| Formula | Symmetry | Theory | States at Fermi level with spin-orbit coupling [per eV per atom] |
|---|---|---|---|
| GaPt3Pd6 | P2_1/m | ML-r2SCAN meta-GGA | 1.16 |
| LaSc2Au4In | R-3m | ML-r2SCAN meta-GGA | 0.491 |